Machine-learning estimates, not calculations

At the ML-r2SCAN+rVV10 level, the monoclinic HfSe₃(001)/orthorhombic SiS₂(110) interface shows a work per unit area to separate the interface into two free surfaces of 0.19 J/m^2. At the ML-r2SCAN+rVV10 level, the cubic HfRu(100)/cubic Fe(110) interface shows a work per unit area to separate the interface into two free surfaces of 4.36 J/m^2. According to ML-r2SCAN+rVV10, the tetragonal MnAl(001)/trigonal La₂O₂S(01-11) interface (remark: this method failed a lab check: work of separation) has a work per unit area to separate the interface into two free surfaces of 1.25 J/m^2. At the ML-r2SCAN+rVV10 level, R-3m LiRhO2(0001) on I-42d CuInS2(101) shows a work per unit area to separate the interface into two free surfaces of 0.44 J/m^2. At the ML-r2SCAN+rVV10 level, the orthorhombic Pd₃S(001)/tetragonal In(110) interface shows a work per unit area to separate the interface into two free surfaces of 2.62 J/m^2. According to ML-r2SCAN+rVV10, the orthorhombic Ir₂Si(001)/cubic LiH(100) interface (remark: this method failed a lab check: work of separation) has a work per unit area to separate the interface into two free surfaces of 1.38 J/m^2. According to ML-r2SCAN+rVV10, the monoclinic HfSe₃(001)/cubic K₂S(110) interface has a work per unit area to separate the interface into two free surfaces of 0.42 J/m^2. At the ML-r2SCAN+rVV10 level, the monoclinic TaON(100)/rhombohedral NdAlO₃(11-20) interface shows a work per unit area to separate the interface into two free surfaces of 1.8 J/m^2. According to ML-r2SCAN+rVV10, the cubic NdCd(110)/tetragonal Co₂B(101) interface has a work per unit area to separate the interface into two free surfaces of 3.2 J/m^2. At the ML-r2SCAN+rVV10 level, P63/mmc Re(0001) on P21 Te2O5(100) (remark: this method failed a lab check: work of separation) shows a work per unit area to separate the interface into two free surfaces of 3.22 J/m^2. According to ML-r2SCAN+rVV10, the cubic TbAs(100)/cubic ThTe(110) interface has a work per unit area to separate the interface into two free surfaces of 1.38 J/m^2. At the ML-r2SCAN+rVV10 level, the orthorhombic SrRuO₃(010)/cubic Sr₃SnO(100) interface shows a work per unit area to separate the interface into two free surfaces of 3.04 J/m^2. According to ML-r2SCAN+rVV10, the cubic Co₂MnGa(100)/cubic Cs(110) interface has a work per unit area to separate the interface into two free surfaces of 1.01 J/m^2. According to ML-r2SCAN+rVV10, the orthorhombic ZrPtGe(001)/cubic Co₂MnGe(111) interface has a work per unit area to separate the interface into two free surfaces of 4.6 J/m^2. According to ML-r2SCAN+rVV10, the cubic SrMg(100)/cubic CoGa(111) interface has a work per unit area to separate the interface into two free surfaces of 2.82 J/m^2. At the ML-r2SCAN+rVV10 level, P4/mbm V3B2(110) on P4/nmm BaHCl(101) (remark: this method failed a lab check: work of separation) shows a work per unit area to separate the interface into two free surfaces of 1.45 J/m^2. At the ML-r2SCAN+rVV10 level, the Sr(111)–YB₂(10−11) (aluminium diboride structure) interface (remark: this method has passed no lab check, and failed one on pairs that react) shows a reversible work per unit area to separate the interface into two free surfaces of 1.37 J/m^2. According to ML-r2SCAN+rVV10, the monoclinic Sr₂B₂O₅(001)/cubic RbCaF₃(110) interface has a work per unit area to separate the interface into two free surfaces of 0.73 J/m^2. According to ML-r2SCAN+rVV10, the cubic Cr(111)/cubic SrMg(100) interface has a work per unit area to separate the interface into two free surfaces of 2.28 J/m^2. At the ML-r2SCAN+rVV10 level, the orthorhombic Ta₅B₆(010)/cubic ThN(100) interface shows a work per unit area to separate the interface into two free surfaces of 3.1 J/m^2. According to ML-r2SCAN+rVV10, the hexagonal BaAg₅(11-21)/monoclinic MoO₂(10-1) interface has a work per unit area to separate the interface into two free surfaces of 1.32 J/m^2. At the ML-r2SCAN+rVV10 level, the Li(110)–Ti-ended TiB₂(0001) (aluminium diboride structure) interface (remark: this method has passed no lab check, and failed one on pairs that react) shows a reversible work per unit area to separate the interface into two free surfaces of 2.23 J/m^2. At the ML-r2SCAN+rVV10 level, the cubic RuAl(111)/orthorhombic Ca₂SnO₄(010) interface (remark: this method failed a lab check: work of separation) shows a work per unit area to separate the interface into two free surfaces of 2.59 J/m^2. According to ML-r2SCAN+rVV10, the cubic ScNi₂(100)/cubic YNi₂(100) interface has a work per unit area to separate the interface into two free surfaces of 4.34 J/m^2.